Rough figures, taken from calculations and perturbed at random.

The approximate r2SCAN+rVV10 with HSE06 band edges prediction for the hole barrier from the lower sheet into the upper of a BiTeCl/phosphorene van der Waals heterostructure (remark: unreliable, as it has next to no gap; this method failed a lab check: barrier for holes) is about 1.5 eV.
Question: For a BiClTe/GaSe van der Waals heterostructure (remark: this method failed a lab check: barrier for holes), what is the hole barrier from the lower sheet into the upper in approximate r2SCAN+rVV10 with HSE06 band edges? Answer: about -0.6 eV.
With approximate r2SCAN+rVV10 with HSE06 band edges, the hole barrier from the lower sheet into the upper for a MoTeSe/WSeTe van der Waals heterostructure (remark: this method failed a lab check: barrier for holes) is about 1.02 eV.
What does approximate r2SCAN+rVV10 with HSE06 band edges give for the hole barrier from the lower sheet into the upper of a PbI2/BiClTe van der Waals heterostructure (remark: this method failed a lab check: barrier for holes)? about 0.8 eV.
For reference, the approximate r2SCAN+rVV10 with HSE06 band edges hole barrier from the lower sheet into the upper for a BiOCl/PdS2 van der Waals heterostructure (remark: this method failed a lab check: barrier for holes) is 1.74 eV.
Question: For a HfS3/WSSe van der Waals heterostructure (remark: this method failed a lab check: barrier for holes), what is the hole barrier from the lower sheet into the upper in approximate r2SCAN+rVV10 with HSE06 band edges? Answer: 1.44 eV.
Evaluating the hole barrier from the lower sheet into the upper for WSi2N4 on PtS2 (remark: this method failed a lab check: barrier for holes) with approximate r2SCAN+rVV10 with HSE06 band edges gives -0.87 eV.
Evaluating the hole barrier from the lower sheet into the upper for a WSSe/TeO2 van der Waals heterostructure (remark: this method failed a lab check: barrier for holes) with approximate r2SCAN+rVV10 with HSE06 band edges gives -1.47 eV.
The approximate r2SCAN+rVV10 with HSE06 band edges value of the hole barrier from the lower sheet into the upper for a ZrSe2/In2Se3-tet van der Waals heterostructure (remark: this method failed a lab check: barrier for holes) is 0.38 eV.
Question: For an In2Se3-tet/MoSi2N4 van der Waals heterostructure (remark: this method failed a lab check: barrier for holes), what is the hole barrier from the lower sheet into the upper in approximate r2SCAN+rVV10 with HSE06 band edges? Answer: -0.79 eV.
